Estimated by a model fitted to DFT

wurtzite ZnO, nearest-neighbor pair of substitutional rhenium on the zinc sublattice and gallium on the oxygen site by ML-estimated HSE06 => energy lowering upon pairing, Ga_O(-1) + Re_Zn(+2) → Ga_O–Re_Zn(+1) 2.1 eV
molybdenite (moly disulfide) [#194], interstitial vanadium next to interstitial Cl by ML-predicted hybrid DFT (HSE06) (remark: shallow levels aren't counted) => trap level Et − Ev (2+/+) 0.47 eV
rhombohedral LaAlO3 [R-3c], Na on La's site next to interstitial H by surrogate HSE06 => complex binding energy, Na_La(-2) + H_i(-1) → Na_La–H_i(-3) -0.21 eV
cubic BAs [F-43m], Hf on B's site next to a vacancy of B by ML-HSE06 (remark: shallow levels aren't counted) => transition level above valence band (+1/0) 0.22 eV
rhombohedral LiTaO3, Sc_int with charge +1 by surrogate r2SCAN => diffusion barrier 1.35 eV
monoclinic ZrO2, substitutional barium on the zirconium sublattice paired with a Ti_Zr substitution by surrogate HSE06 => binding energy of the complex formed via Ba_Zr(-2) + Ti_Zr(-1) → Ba_Zr–Ti_Zr(-3) 0 eV
alpha-Al2O3 [R-3c], C on O's site next to interstitial vanadium (V, which isn't a vacancy) by ML-predicted HSE06 hybrid DFT (remark: shallow levels aren't counted) => charge-state transition level (+3/+2) under the CBM 6.23 eV
cuprite Cu2O, +1 state of interstitial Co atoms by surrogate HSE06 => diffusion barrier 0.62 eV